Machine-learning estimates for known or invented materials:

| formula | space group | case | theory | result |
|---|---|---|---|---|
| Ca26B8N9(001) surface | Amm2 | - | ML-RPBE | RPBE-calculated adsorption energy E_ads for COOH -2.02 eV |
| La3CSb | P4/mbm | (301) surface | ML-RPBE | RPBE-calculated adsorption energy E_ads for OH -2.22 eV |
| ZrRh2SnSb2(001) surface | P-4m2 | - | an ML model of the study of adsorption in HSE06 (starting from r2SCAN+rVV10's structures) | E_ad of H using HSE06 -0.20 eV |
| La2Th3Ir5(001) surface | P4_2/n | - | ML-RPBE | adsorption energy of atomic oxygen at the GGA-RPBE level -1.69 eV |